Estimates for ideal, clean interfaces

With ML-r2SCAN+rVV10, we obtain for I4/mcm Ta2Si(211) on Fm-3m NbC(100) an interface separation energy of 3.07 J m-2.